Surrogate-model predictions

formula & functional & work of interfacial separation [J/m²] \\
\hline
triclinic HfZrO4(001) [baddeleyite (001)] on top of orthorhombic CdP2(100) & ML-r2SCAN+rVV10 & 0.92 \\
HfO2(001) [Pbca] on top of β-Li3Sb(110) & ML-r2SCAN+rVV10 & 1.36 \\
face-centered cubic Pt(111) on top of face-centered cubic Au(110) & ML-r2SCAN+rVV10 & 2.9 \\
monoclinic BaBiO3(10-1) on top of half-Heusler LiAlGe(110) & ML-r2SCAN+rVV10 & 2.84 \\